Neural-network predictions (not calculations)

Task: estimate the ML-r2SCAN with HSE06 band edges result for Ti on Nb's site in SnNb2O6 in C2/c (remark: further charges may be stable).
Answer: transition level above valence band (+1/0) 0.39 eV

Task: estimate the ML-r²SCAN result for YIn$_{3}$ deposited on Ge (110).
Answer: interface energy 0.44 J/m²

Q: What does ML-r²SCAN give for Ca$_{9}$Eu$_{5}$Y$_{6}$ in No. 29?
A: The predicted band gap is 0.00 eV.

Task: estimate the ML-r²SCAN result for Hf4Ti8Te3O30 in C2.
Answer: formation energy -2.96 eV/atom

Q: What does ML-r²SCAN give for GaTi5S8 in Cm?
A: The bulk modulus is 58 GPa.

Q: What does ML-r2SCAN+rVV10 give for KAl(NH2)4 in P4/n?
A: The hole mass is 6.8 m_e.

Task: estimate the ML-r²SCAN result for NiPdGa$_{2}$(011) in No. 4.
Answer: work function 4.65 eV

Task: estimate the ML-r2SCAN+rVV10 result for KGd4H3Br8 in P4/nbm.
Answer: mean lattice thermal conductivity with one isotope of each element at 300 K by the Boltzmann equation in r2SCAN 1.19 W/(m K)

Task: estimate the ML-r2SCAN+rVV10 result for a-S$_{64}$Se$_{31}$P$_{5}$ (remark: a learned potential made the glass).
Answer: formation energy 0.06 eV/atom

Q: What does ML-r2SCAN+rVV10 give for the (001) surface of Ti4GeSi7 in P-1?
A: The work function is 4.48 eV.

Q: What does ML-r²SCAN give for CsRbTe in No. 189?
A: The formation energy is -1.23 eV/atom.

Task: estimate the ML-HSE06 result for NaTlCl$_{2}$O$_{4}$F$_{2}$ in No. 51.
Answer: predicted band gap 4.21 eV